ML-r2SCAN gives the (101) surface of Ga3 Mo5 (space group I4/mcm) an adsorption energy of H by r2SCAN of -1.07 eV.